Estimates for ideal, clean interfaces

Crystal	Functional	W_sep [J/m^2]
TaB2 (10-11) [P6/mmm] covered by Pd (111) [Fm-3m]	ML-predicted r2SCAN+rVV10	3.84